# Output of a DFT surrogate for real and hypothetical materials (not first-principles results)

1. SrGe(BO3)2 (R-3): ML-r2SCAN high-frequency dielectric constant ε_∞ (r2SCAN) 3.05
2. Sc2In3Bi5O15 (C2/c): ML-r2SCAN high-frequency dielectric constant ε_∞ (r2SCAN) 5.45
3. tetragonal EuAgOS (P4/nmm): ML-r2SCAN electronic part of the relative permittivity (ε_el) 7.78
4. orthorhombic SrYCuSe3 (Cmcm): ML-HSE06 electronic part of the relative permittivity (ε_el) 6.30
5. InAl2As3 (Cc): ML-HSE06 electronic part of the relative permittivity (ε_el) 9.0
6. rhombohedral Th12Zr5TePt2O40 (R-3m): ML-r2SCAN high-frequency dielectric constant ε_∞ (r2SCAN) 5.28
7. triclinic KTlRe2O8 (P1): ML-r2SCAN high-frequency dielectric constant ε_∞ (r2SCAN) 2.95
8. Mn4In3H2F15 (P21): ML-HSE06 electronic part of the relative permittivity (ε_el) 2.42